Estimates, from a fitted model

# ML-estimated band gap [eV]
SnZnGe2 | 0.47
TlSmBa2Te5 | 1.03
Mg0.93Cu0.07Ti2O5 | 2.57
Sb0.8As0.2O | 2.28
Na0.04K0.96F | 10.38
S13Si5Tl6 | 2.73
KSb0.97As0.03 | 0.85
CdTbPO [P4/nmm, no. 129] | 1.97
Cs2PdCl0.47H3.53 | 3.65
CsGdMgTe3 | 2.47
In8S2.9Te12.1 | 1.09
Ba0.92Sr0.08SeO4 | 5.10
Sm2Hf2O7 | 4.97
Br5.88I0.12Rb2Sn | 2.74
CuMnSmS3 | 1.92
Rb0.18Na0.72FeAs | 0.40
BaPd3O4 | 0.41
Cu(CeS3)2 | 1.65
SrAlSi0.5Sn0.5H [P3m1, no. 156] | 0.57
PbPO2Br | 3.49
PbSe0.92O0.08 | 0.28
Cs2TcCl6 | 2.36
RbNbGeS5 | 1.82
Sn0.997Se0.99S0.01 [Pnma] | 0.88
In0.5Al1.5GeTe3 | 1.08
FeI6Sb | 1.78
AgGaTeSe | 1.44
FeB2H8 | 4.70
Ag7LiS4 | 1.07
Rb2Tb4Cu4S9 | 1.93
Al1.7Ga0.3O3 | 7.98
Al0.3In0.7N | 2.01